## Tl2PbZrO4 (C2/c), 300 K
ML-r²SCAN+rVV10 results
upper cut-off frequency enclosing 50% of the integrated spectral thermal conductivity κ(ω): 32.0 cm-1

## BeSi12Pd2O27 (Ccc2)
ML-DFT-HSE06 results
predicted Eg (direct): 3.77 eV